Throughout this document, values are a machine-learned model's estimates of what the named functional would produce, not calculations or measurements. Some random noise has been added.

The estimated HSE06 number for the neutral-state binding energy of the first-neighbour pair formed by an extra O atom between lattice sites and Na at an interstitial site in SiO2 is 3.32 eV.
Estimated HSE06 predicts the defect-defect binding energy for β-Ga2O3 with a single Mn interstitial sitting right next to substitutional Br on the O site (remark: all defects neutral) to be -1.2 eV.
When the first-neighbour pair formed by a single Cr interstitial and the Na-on-Zn substitution in wurtzite ZnO is treated with estimated HSE06, the association energy (energy released on pairing, with all species neutral) is 3.9 eV.
Entry for vanadium on the La sublattice as a nearest neighbour of a vacancy left by a missing La atom in rhombohedral LaAlO3: estimated HSE06 pair binding strength (energy by which the neutral pair lies below its separate neutral constituents) = about 4.4 eV.
